# Output of a DFT surrogate

With ML-r2SCAN+rVV10, we obtain for O-terminated PdCoO₂ (0001) with a Re (0001) overlayer (remark: this method failed a lab check) a reversible work per unit area to separate the interface into two free surfaces of 3.85 J m⁻².
With ML-HSE06 with spin–orbit coupling, we obtain for the In₀.₁₈₇₅Ga₀.₈₁₂₅As₀.₃₇₅Sb₀.₆₂₅/Al₀.₇₅Ga₀.₂₅As₀.₁₈₇₅Sb₀.₈₁₂₅ interface, strained to In₀.₆₂₅Al₀.₃₇₅As (001) (remark: this method failed a lab check) a valence band offset ΔEv (positive if lower in Al₀.₇₅Ga₀.₂₅As₀.₁₈₇₅Sb₀.₈₁₂₅) of 0.23 eV.
With ML-r2SCAN+U and HSE06, we obtain for Mg₃₀NiAlO₃₂ (magnesium nickel aluminum oxide) (space group P4/mmm) a total (electronic + ionic) dielectric constant of 9.6.
Calculations on Ba diffusion via vacancies in barium orthotitanate (space group P4₃22) (ion charge: 2, path: the easiest) with ML-HSE06 on a learned potential's paths yield a migration energy ΔEm of 1.31 eV.
Calculations on a (100) slab of IrTeO₂(NO₃) (space group Pbcn) (from the bulk band edges) with ML-r²SCAN yield an IP of 5.68 eV.
Calculations on monolayer MoTe2 on AuIn2(111) with ML-r2SCAN+rVV10 with HSE06 band edges (remark: this method failed a lab check) yield an electron Schottky barrier of 0.53 eV.
With ML-r2SCAN+rVV10, we obtain for the (010) surface of Ca2PO3N (space group Pnma) an IP of 5.46 eV.
Calculations on a (100) slab of Sc₂CoTe₄ (scandium cobalt telluride) (space group C2/m) (from the bulk band edges) with ML-r2SCAN+rVV10 yield an IP of 5.10 eV.
With ML-r²SCAN, we obtain for Cu5AlO4 (space group P-1) an enthalpy of formation of -1.16 eV per atom.
Calculations on a (101) slab of Cr-Pd-Cu compound Cr₂Pd₉Cu (space group P4/mmm) with ML-r²SCAN yield a work function of 4.61 eV.
With ML-r²SCAN, we obtain for the PdCu/4H-SiC (0001̄) interface a γ_int of 0.86 J m⁻².
Calculations on AlGa₃Ge₂C₂O₁₄ (space group P2₁/c) with ML-r²SCAN yield a total (electronic + ionic) dielectric constant of 10.7.
With ML-r²SCAN, we obtain for the Ru₂P/c-BN (001) interface a γ_int of 4.34 J m⁻².
Calculations on the Zr-Pt-Cd compound Zr₃Pt₂Cd₃ (space group P4/mmm) with ML-r²SCAN yield a shear modulus of elasticity of 41.9 GPa.
Calculations on Y₃Hf(PO₄)₄ (space group P1) with ML-r2SCAN, quasi-harmonic to first order yield an average linear CTE at 300 K (r2SCAN) of 6.7 ppm/K.
With ML-r²SCAN, we obtain for the (110) surface of Mg6Si2C (space group Fm-3m) a surface energy γ of 1.03 J m⁻².
With ML-RPBE, we obtain for a (0001) slab of Sr₃MgP₇ (strontium magnesium phosphide) (space group P3̄) a ΔE_C (RPBE) of 3.57 eV.
Calculations on Cu12Si4Ni5Mo4Pd15 (space group Amm2) with ML-r²SCAN yield a bulk modulus B of 195 GPa.
With ML-r2SCAN+rVV10, we obtain for KNaIn₂Te₄ (potassium sodium indium telluride) (space group P4/mcc) an enthalpy of formation of -0.80 eV per atom.
Calculations on a (0001) slab of Zn-Pd-Co compound ZnPd₃Co₂ (space group P3̄m1) with ML-r²SCAN yield a work function of 4.59 eV.
Calculations on the (11-20) surface of CuSiP (space group R3m) with ML-r²SCAN yield an IP of 5.38 eV.
With ML-HSE06, we obtain for MgGaAg₂Pd₃Se₁₀ (space group P4/nmm) an estimated band-gap energy of 0.00 eV.
With ML-r2SCAN+U, we obtain for the (0001) surface of Zn4MoO7 (space group R3) a surface energy γ of 0.63 J m⁻².
With ML-r²SCAN, we obtain for B₂P₂O₇F₂ (space group P3) (remark: without LO-TO splitting) a highest optical phonon frequency at Γ of 1295 cm-1.